Machine-learning estimates, not calculations

Q: What does ML-predicted HSE06 hybrid DFT give for vacancy-assisted diffusion of substitutional I on Si sites in SiC (P63mc) (4H, -1 charge state)?
A: The migration barrier is 4.98 eV.